Estimated by a model fitted to DFT

1. diamond (C), P–H defect pair (P<sub>C</sub>–H<sub>i</sub>): surrogate HSE06 (remark: shallow levels aren't counted) (2+/1+) thermodynamic transition level above the valence band edge 0.53 eV
2. wurtzite GaN (space group P6<sub>3</sub>mc, #186), vacancy–Li defect pair (Va<sub>Ga</sub>–Li<sub>i</sub>): ML-estimated HSE06 (remark: shallow levels aren't counted) (1+/0) thermodynamic transition level above the valence band edge 0.67 eV
3. zinc-blende SiGe, Al–O defect pair (Al<sub>Ge</sub>–O<sub>Ge</sub>), long-range-ordered alloy: surrogate HSE06 (remark: shallow levels aren't counted) (0/1-) thermodynamic transition level above the valence band edge 0.63 eV
4. low quartz (SiO<sub>2</sub>), As–Te defect pair (As<sub>Si</sub>–Te<sub>O</sub>): surrogate HSE06 (remark: shallow levels aren't counted) (2+/1+) thermodynamic transition level above the valence band edge 0.31 eV
5. HfO<sub>2</sub> (space group Pca2<sub>1</sub>, #29), defect pair of N in an interstitial position and vanadium in an interstitial position: ML-estimated HSE06 (remark: shallow levels aren't counted) (2-/3-) thermodynamic transition level above the valence band edge 5.63 eV
6. alpha-Al<sub>2</sub>O<sub>3</sub>, F–K defect pair (F<sub>i</sub>–K<sub>i</sub>): estimated HSE06 (remark: shallow levels aren't counted) (0/2-) thermodynamic transition level above the valence band edge 8.02 eV
7. HfZrO<sub>4</sub> (space group Pc, #7), F–Fe defect pair (F<sub>O</sub>–Fe<sub>Hf</sub>), long-range-ordered alloy: surrogate HSE06 (remark: shallow levels aren't counted) (3-/5-) thermodynamic transition level above the valence band edge 5.58 eV
8. InGaZnO<sub>4</sub> (space group P2/m, #10), Al–Be defect pair (Al<sub>In</sub>–Be<sub>In</sub>), long-range-ordered alloy: surrogate HSE06 (remark: shallow levels aren't counted) (2+/1+) thermodynamic transition level above the valence band edge 0.03 eV
9. cubic Y<sub>2</sub>O<sub>3</sub> (space group Ia-3, #206), Ba–C defect pair (Ba<sub>Y</sub>–C<sub>O</sub>): ML-predicted HSE06 (remark: shallow levels aren't counted) (1+/0) thermodynamic transition level above the valence band edge 3.27 eV
10. beta-Si<sub>3</sub>N<sub>4</sub>, As–Cr defect pair (As<sub>N</sub>–Cr<sub>i</sub>): ML-estimated HSE06 (remark: shallow levels aren't counted) (0/1-) thermodynamic transition level above the valence band edge 4.91 eV
11. hexagonal La<sub>2</sub>O<sub>3</sub> (space group P-3m1, #164), Ge–Ta defect pair (Ge<sub>La</sub>–Ta<sub>La</sub>): surrogate HSE06 (remark: shallow levels aren't counted) (3-/5-) thermodynamic transition level above the valence band edge 5.31 eV
12. diamond-cubic Ge, vacancy–Fe defect pair (Va<sub>Ge</sub>–Fe<sub>i</sub>): estimated HSE06 (remark: shallow levels aren't counted) (0/1-) thermodynamic transition level above the valence band edge 0.19 eV
13. zinc-blende ZnSe (space group F-43m), C on Se's site next to C on Se's site: ML-predicted HSE06 (remark: shallow levels aren't counted) (2+/0) thermodynamic transition level above the valence band edge 0.25 eV
14. 2H-WSe<sub>2</sub>, C–N defect pair (C<sub>Se</sub>–N<sub>Se</sub>): ML-HSE06 (remark: shallow levels aren't counted) (0/1-) thermodynamic transition level above the valence band edge 0.46 eV
15. diamond cubic Si (space group Fd-3m), vanadium (V, which isn't a vacancy) on Si's site next to interstitial F: ML-estimated HSE06 (remark: shallow levels aren't counted) (1+/0) thermodynamic transition level above the valence band edge 0.39 eV
16. monoclinic ZrO<sub>2</sub>, vacancy–Mn defect pair (Va<sub>O</sub>–Mn<sub>i</sub>): ML-estimated HSE06 (remark: shallow levels aren't counted) (2+/1+) thermodynamic transition level above the valence band edge 3.47 eV
17. sinoite (Si<sub>2</sub>N<sub>2</sub>O), defect pair of a substitutional Sn impurity at the Si site and vanadium in an interstitial position: estimated HSE06 (remark: shallow levels aren't counted) (0/1-) thermodynamic transition level above the valence band edge 4.2 eV
18. 4H-SiC (space group P63mc), Ni on Si's site next to interstitial C: ML-HSE06 (remark: shallow levels aren't counted) (2+/1+) thermodynamic transition level above the valence band edge 0.38 eV
19. zircon (ZrSiO<sub>4</sub>), Ti–Fe defect pair (Ti<sub>Si</sub>–Fe<sub>i</sub>): ML-HSE06 (remark: shallow levels aren't counted) (1+/0) thermodynamic transition level above the valence band edge 4.06 eV
20. cubic Sc2O3 (space group Ia-3), Te on O's site next to a vacancy of O: estimated HSE06 (remark: shallow levels aren't counted) (4+/2+) thermodynamic transition level above the valence band edge 1.35 eV
21. zincite (ZnO), Si–Y defect pair (Si<sub>O</sub>–Y<sub>Zn</sub>): ML-predicted HSE06 (remark: shallow levels aren't counted) (5+/3+) thermodynamic transition level above the valence band edge 0.17 eV
22. tungstenite (WS<sub>2</sub>) (space group P6<sub>3</sub>/mmc, #194), K–Sr defect pair (K<sub>W</sub>–Sr<sub>W</sub>): ML-HSE06 (remark: shallow levels aren't counted) (2-/3-) thermodynamic transition level above the valence band edge 1.22 eV
23. tetragonal GeO<sub>2</sub>, Li–F defect pair (Li<sub>Ge</sub>–F<sub>i</sub>): estimated HSE06 (remark: shallow levels aren't counted) (3-/4-) thermodynamic transition level above the valence band edge 2.79 eV
24. h-BN, Cl–Cr defect pair (Cl<sub>N</sub>–Cr<sub>i</sub>): ML-estimated HSE06 (remark: shallow levels aren't counted) (0/1-) thermodynamic transition level above the valence band edge 4.8 eV